# A fitted model's guesses for known or invented materials

We ran ML-HSE06 with spin–orbit coupling on HgZnTe (Hg fraction 0.0625)/MgSeTe (Te fraction 0.1875), strained to GaSb (110) (remark: this method failed a lab check) and found that its barrier height for electrons going from the first layer to the second layer is -0.18 eV. When tetragonal Pd7CaAs2 (I4/mmm) is calculated with ML-r²SCAN, the plasma frequency is 4.10 eV. When the (103) face of orthorhombic Pd4Zn3 (Immm) is calculated with ML-r²SCAN, the specific surface energy is 1.43 J m⁻². When rhombohedral Pt7Pd7Ca2Ba2 (R-3m) is calculated with ML-r²SCAN, the shear modulus of elasticity is 51 GPa. We ran ML-HSE06, on the structure from r2SCAN on monoclinic SnAg3GaCdTe6 (P2_1/c) and found that its HSE06 electronic dielectric constant is 9.0. When Mn2IrMo (P4/nmm) is calculated with ML-r2SCAN, quasi-harmonic to first order, the mean linear thermal expansion coefficient at 300 K from r2SCAN is 9.3 ppm/°C. We ran ML-r²SCAN on trigonal GaScO2 (P-3m1) and found that its predicted bandgap energy is 0.00 eV. When triclinic Be8Cd15BaO24 (P1) is calculated with ML-DD-r2SCANH with spin-orbit coupling, the predicted bandgap energy is 2.91 eV. We ran ML-r2SCAN+U on triclinic CoIn3Tl3O12 (P-1) (remark: without LO-TO splitting) and found that its ω_max(Γ) is 683 cm⁻¹. When ZnSe/In0.625Al0.375P on Zn0.9375Cd0.0625S(110) is calculated with ML-HSE06 with spin–orbit coupling (remark: this method failed a lab check), the barrier height for electrons going from the first layer to the second layer is -0.31 eV. When orthorhombic Mo12Ta2FeNd3 (Cmmm) is calculated with ML-r²SCAN, the incompressibility is 161 GPa. We ran ML-r2SCAN+rVV10 with HSE06 band edges on PbThO3(100) [P4mm] with a ScAl3(110) overlayer (remark: this method failed a lab check) and found that its Schottky barrier height for electrons is 0.32 eV.